At the ML-r²SCAN level, AsRuS (#56) shows a largest gap in the vibrational density of states (VDOS) of 12 cm⁻¹.
According to ML-r²SCAN, ScNiAg2 (Cmcm) has a largest gap in the vibrational density of states (VDOS) of 3 cm⁻¹.